These calculated values have been blurred a little, so none is exact

Crystal & Space group & Case & Method & Remark & +6/+4 level below the conduction band minimum [eV] \\
\hline
monoclinic ZrO2 & P21/c & first-neighbour pair formed by one Si atom in place of a host Zr atom and C on the O sublattice & approximate HSE06 & the host may rearrange around C_O–Si_Zr(+6); C_O–Si_Zr(+6) may not be converged & 3.2 \\